## filled skutterudite LaRu4P12
ML-r2SCAN meta-GGA results
interband part of Im ε(ω) at a photon energy of 0.5 eV: 15.7

## Nb1 Ta24 W7 in No. 164
ML-r2SCAN meta-GGA results
interband part of Im ε(ω) at a photon energy of 0.5 eV: 71

## In5 Pd6 Zn1 in No. 71
ML-r2SCAN meta-GGA results
interband part of Im ε(ω) at a photon energy of 0.5 eV: 22.6

## As5 Hf1 La3 in No. 193
ML-r2SCAN meta-GGA results
interband part of Im ε(ω) at a photon energy of 0.5 eV: 18.1

## Co1 Pr1 Si1 in No. 129
ML-r2SCAN meta-GGA results
interband part of Im ε(ω) at a photon energy of 0.5 eV: 39.2

## Au3 Cu3 In22 La5 Y8 in No. 11
ML-r2SCAN meta-GGA results
interband part of Im ε(ω) at a photon energy of 0.5 eV: 62

## Cu2 Pd2 Zn3 in No. 11
ML-r2SCAN meta-GGA results
interband part of Im ε(ω) at a photon energy of 0.5 eV: 78

## Al4 Ru5 Ti1 in No. 123
ML-r2SCAN meta-GGA results
interband part of Im ε(ω) at a photon energy of 0.5 eV: 49

## Al1 Mn2 V1 in No. 225
ML-r2SCAN meta-GGA results
interband part of Im ε(ω) at a photon energy of 0.5 eV: 23.8

## Au3 Cu2 Y5 Zn15 in No. 107
ML-r2SCAN meta-GGA results
interband part of Im ε(ω) at a photon energy of 0.5 eV: 113

## Al4 Mo1 W1 in No. 216
ML-r2SCAN meta-GGA results
interband part of Im ε(ω) at a photon energy of 0.5 eV: 35.5

## Au6 Ca1 Ga21 Pt3 Yb2 in No. 81
ML-r2SCAN meta-GGA results
interband part of Im ε(ω) at a photon energy of 0.5 eV: 104

## Cu2 Ga1 S3 in No. 9
ML-r2SCAN+rVV10 results
interband part of Im ε(ω) at a photon energy of 0.5 eV: 21.3

## Al12 B2 Re1 Ru3 Si6 Y12 in No. 189
ML-r2SCAN meta-GGA results
interband part of Im ε(ω) at a photon energy of 0.5 eV: 35.3

## NbCoPt4 in R3
ML-r2SCAN meta-GGA results
interband part of Im ε(ω) at a photon energy of 0.5 eV: 80

## Sr2Au3Ga2 in C2/m
ML-r2SCAN meta-GGA results
interband part of Im ε(ω) at a photon energy of 0.5 eV: 62

## Si9 Ti1 in No. 12
ML-r2SCAN meta-GGA results
interband part of Im ε(ω) at a photon energy of 0.5 eV: 15.8

## La5Au4Al in P4/mmm
ML-r2SCAN meta-GGA results
interband part of Im ε(ω) at a photon energy of 0.5 eV: 57

## Au4 La1 Zn6 in No. 187
ML-r2SCAN meta-GGA results
interband part of Im ε(ω) at a photon energy of 0.5 eV: 123

## C1 Co1 La2 Ni1 in No. 123
ML-r2SCAN meta-GGA results
interband part of Im ε(ω) at a photon energy of 0.5 eV: 37.5

## Sc2 Sn1 Zn3 in No. 164
ML-r2SCAN meta-GGA results
interband part of Im ε(ω) at a photon energy of 0.5 eV: 41.1

## TiTa2Pd in P42/mmc
ML-r2SCAN meta-GGA results
interband part of Im ε(ω) at a photon energy of 0.5 eV: 86

## Y3TiZn2 in P-3m1
ML-r2SCAN meta-GGA results
interband part of Im ε(ω) at a photon energy of 0.5 eV: 44.6

## Cu2 Mo5 V2 in No. 2
ML-r2SCAN meta-GGA results
interband part of Im ε(ω) at a photon energy of 0.5 eV: 116

## La1 Mg2 Sc1 in No. 123
ML-r2SCAN meta-GGA results
interband part of Im ε(ω) at a photon energy of 0.5 eV: 56

## Ca4PdSn8 in Pmm2
ML-r2SCAN meta-GGA results
interband part of Im ε(ω) at a photon energy of 0.5 eV: 110

## Ca1 Cu1 In3 Ti1 in No. 25
ML-r2SCAN meta-GGA results
interband part of Im ε(ω) at a photon energy of 0.5 eV: 39.4

## Ag1 Ca2 Zn1 in No. 65
ML-r2SCAN meta-GGA results
interband part of Im ε(ω) at a photon energy of 0.5 eV: 45.2

## Zr5Zn in P4/mmm
ML-r2SCAN meta-GGA results
interband part of Im ε(ω) at a photon energy of 0.5 eV: 78

## Ba3Ga2Ag3 in Cmcm
ML-r2SCAN meta-GGA results
interband part of Im ε(ω) at a photon energy of 0.5 eV: 55

## Rh1 Sn2 Sr6 in No. 189
ML-r2SCAN meta-GGA results
interband part of Im ε(ω) at a photon energy of 0.5 eV: 19.6

## Al1 Ba1 Li2 S4 in No. 23
ML-r2SCAN+rVV10 results
interband part of Im ε(ω) at a photon energy of 0.5 eV: 8.3